A fitted model's guesses (not simulated directly).

ML-r²SCAN+rVV10 run on Ga0.51In0.28Sn0.21O1.6 glass (remark: a learned potential made the glass) finished: gravimetric density = 6.09 g/cm³
ML-r²SCAN with hybrid band edges run on a-Tm0.7Ga0.3O1.5/GaAs gate stack (remark: a learned potential made the glass; this method failed a lab check; 4f levels left out) finished: electron tunneling barrier = 1.45 eV
ML-r²SCAN+rVV10 run on tetragonal zirconia-structured HfO2(001) covered by Tl(0001) (remark: this method failed a lab check) finished: work of interfacial separation per unit area = 0.43 J/m^2
ML-r²SCAN with HSE06's shift run on amorphous Te39Sb22S19Se20 (remark: a learned potential made the glass; this method failed a lab check) finished: estimated Tauc band gap = 0.82 eV
ML-r²SCAN with HSE06 band edges run on SnCs2Br2F4 (I4/mmm, No. 139), F monovacancy (remark: further charges may be stable) finished: acceptor ionization energy (-/0) = 3.47 eV
ML-DFT (r2SCAN) run on AuPtMgY (F-43m, No. 216) finished: estimated band-gap energy = 0.00 eV
ML-DFT (r2SCAN) run on Nb3Ge on β-Ga2O3(100) finished: interfacial energy = -0.15 J/m^2
ML-DFT (r2SCAN) run on Os4Be34YSr2 (Fd-3m, No. 227) finished: bare plasma frequency ω_pl = 2.46 eV
ML-hybrid DFT (HSE06) run on Be2NaCs3F8 (P-3m1, No. 164) finished: estimated band-gap energy = 9.17 eV
ML-DFT (r2SCAN) run on Mo2BiTa2P3 (Pm, No. 6) finished: intrinsic resistivity at 300 K = 57 micro-ohm cm
ML-DFT (r2SCAN) run on CaAuSi (P-6m2) finished: bare plasma frequency ω_pl = 5.38 eV
ML-r²SCAN+rVV10, quasi-harmonic to first order run on Ag2RbP (Fm-3m, No. 225) finished: mean linear thermal expansion coefficient at 300 K from r2SCAN = 26.9 ppm/°C
ML-r²SCAN+rVV10 with HSE06 band edges run on Sc2Si2O7(110) covered by Ba(110) finished: E_c − E_F at the interface = 0.93 eV
ML-DFT (r2SCAN) run on caesium germanium bromide (1 0 0) surface (P212121, No. 19) finished: ionization potential = 5.93 eV
ML-r²SCAN+rVV10 run on Be3ReO3HN2 (Pm, No. 6) finished: effective mass (holes) = 0.83 mₑ
ML-DFT (r2SCAN) run on amorphous Y61Sn24Al15 oxide (remark: a learned potential made the glass) finished: DC dielectric constant = 16.3
ML-hybrid DFT (HSE06) run on nickel dioxide (P-3m1, No. 164), H interstitial (remark: further charges may be stable) finished: transition level ε(0/+) measured from the VBM = 1.47 eV
ML-r²SCAN+rVV10 run on Fe(110) (Im-3m)/Co3NbSe4(100) (P-43m) stack (remark: this method failed a lab check) finished: interface separation energy = 2.06 J/m^2
ML-r²SCAN+rVV10 run on TaC(100) (Fm-3m)/MoC(10-10) (P-6m2) stack (remark: this method failed a lab check) finished: interface separation energy = 3.11 J/m^2
ML-DFT (r2SCAN) run on manganese metal (I-43m, No. 217), dilute W impurity finished: heat of solution ΔH_sol from the pure element = 0.30 eV
ML-hybrid DFT (HSE06) run on CuLa2CsS4 (1 0 0) surface (Cmcm, No. 63), from the bulk band edges finished: ionization potential = 4.72 eV
ML-hybrid DFT (HSE06) run on GaCaTeS (1 0 0) surface (I-4, No. 82), from the bulk band edges finished: ionization potential = 4.85 eV
ML-HSE06 + SOC run on ZnSe1−xTex (x = 0.625)/AlAs heterojunction, coherently strained to (001)-oriented In0.375Ga0.625As (remark: this method failed a lab check) finished: conduction band lineup (AlAs measured from ZnSe0.375Te0.625) = -0.26 eV
ML-DFT (r2SCAN) run on AlGaN2(10-10) with a TiH2 overlayer finished: interfacial energy = 0.24 J/m^2
ML-DFT (r2SCAN) run on BiLa2SbO6 (0 0 1) surface (C2/m, No. 12), from the bulk band edges finished: ionization potential = 4.00 eV
ML-r²SCAN+D4 run on Hf2SbSe2 (R-3m, No. 166) finished: E_form = -1.08 eV per atom
ML-DFT (r2SCAN) run on Ca3Cu2Si3Au4S12 (P-1, No. 2) finished: bulk elastic modulus = 37.5 GPa
ML-hybrid DFT (HSE06) run on InNbO4 (P2/c), neutral O vacancy, O-rich finished: defect formation enthalpy ΔH_f = 4.78 eV
ML-HSE06 + SOC run on Al0.875Ga0.125Sb/CdS0.4375Se0.5625 on InP(001) (remark: this method failed a lab check) finished: conduction band lineup (CdS0.4375Se0.5625 measured from Al0.875Ga0.125Sb) = -1.00 eV
ML-r²SCAN+rVV10 run on P21/c Ca3WO6(001) on P63/mmc MoSe2(0001) (remark: this method failed a lab check) finished: interface separation energy = 0.41 J/m^2
ML-DFT (r2SCAN) run on Tb4N2S3 (C2/m, No. 12), neutral N monovacancy, N-rich conditions finished: defect formation enthalpy ΔH_f = 3.72 eV
ML-DFT (r2SCAN) run on NdAlTeO6 (P-31c) finished: E_form = -2.57 eV per atom